K2LiInAs2 (space group Cmce), vanadium replacing lithium by ML-r2SCAN+rVV10 with HSE06 band edges (remark: further charges may be stable) => transition level above valence band (+1/0) 1.27 eV